Approximate values from a learned model for known or invented materials (not calculations).

According to ML-DFT (r2SCAN), MnBi₄Sb₂Se₁₂ (C2/m) has a high-frequency dielectric constant of 14.5.